Estimates for ideal, clean interfaces

- Pd₃Te₂(010) (Cmcm)/BiI₃(011̄2) (R3̄) stack: estimated r2SCAN+rVV10 (remark: this method failed a lab check: work of separation) separation work 0.73 J/m2
- P63/mmc BaAgP(10-10) on Pnma GeS(100): estimated r2SCAN+rVV10 separation work 0.6 J/m2
- Pnma HfSi(210) on Fd-3m C(100): estimated r2SCAN+rVV10 (remark: this method failed a lab check: work of separation) separation work 2.98 J/m2
- Pm-3m ZrRh3(111) on Pnma Ca2Sn(001): estimated r2SCAN+rVV10 (remark: this method failed a lab check: work of separation) separation work 2.38 J/m2
- MoTe₂(001) (P2₁/m)/RbTmS₂(101̄4) (R3̄m) stack: estimated r2SCAN+rVV10 (remark: this method failed a lab check: work of separation) separation work 0.33 J/m2
- LaCd(111) (Pm3̄m)/WN(101̄0) (P6̄m2) stack: estimated r2SCAN+rVV10 separation work 2.16 J/m2
- Y₂Si₂O₇(010) (C2/m)/GeTe(100) (Fm3̄m) stack: estimated r2SCAN+rVV10 separation work 0.74 J/m2
- I41/amd Mo2N(101) on P-3m1 Er2O2Se(0001): estimated r2SCAN+rVV10 (remark: this method failed a lab check: work of separation) separation work 2.26 J/m2
- La(100) (Fm3̄m)/ScS(100) (Fm3̄m) stack: estimated r2SCAN+rVV10 separation work 1.66 J/m2
- ZrNi₃(0001) (P6₃/mmc)/WS₂(0001) (P6₃/mmc) stack: estimated r2SCAN+rVV10 (remark: this method failed a lab check: work of separation) separation work 1.72 J/m2
- InBi(001) (P4/nmm)/GaAsO₄(011̄2) (P3₁21) stack: estimated r2SCAN+rVV10 (remark: this method failed a lab check: work of separation) separation work 0.47 J/m2
- Sr₄As₂O(001) (I4/mmm)/GdVO₄(110) (I4₁/amd) stack: estimated r2SCAN+rVV10 separation work 0.85 J/m2
- VH₂(111) (Fm3̄m)/WSe₂(0001) (P6₃/mmc) stack: estimated r2SCAN+rVV10 (remark: this method failed a lab check: work of separation) separation work 0.34 J/m2
- Ti₅Se₄(110) (I4/m)/HfIr₃(100) (Pm3̄m) stack: estimated r2SCAN+rVV10 separation work 2.73 J/m2
- Fe(110) (Im3̄m)/Zr₃Al₃C₅(0001) (P6₃/mmc) stack: estimated r2SCAN+rVV10 separation work 3.14 J/m2
- IrO₂(101) (P4₂/mnm)/Ta₂C(0001) (P3̄m1) stack: estimated r2SCAN+rVV10 separation work 5.88 J/m2